Rough figures, taken from calculations and perturbed at random.

For Fe in place of Al or Ga at the interface of Al0.5Ga0.5As on GaAs(001) (1.56×10¹⁴ per cm²), the approximate hybrid DFT (HSE06) segregation energy (from the interior of GaAs) is -0.1 eV.
System: Ru (101̄5) GB with O_i (site 3) + C_Ru (loose site) + S_Ru (tight site); functional: approximate DFT (r2SCAN); segregation energy per defect: -1.12 eV.
Note on Se_Ge or Se_Si at the Si₀.₅Ge₀.₅/Ge(001) heterointerface (2D concentration of 1.55×10¹⁴ atoms per cm²) (remark: the alloy is an ordered stand-in): energy relative to the main interface site (in place of Ge, in the interior of Ge) with approximate DFT (r2SCAN) is 0.2 eV.
The approximate DFT (r2SCAN) number for the migration barrier (within the (0 0 1) plane) of Cr migration by the interstitial mechanism in BeO (P63mc, wurtzite, charge +3, unpaired electrons: 3) is 1.9 eV.
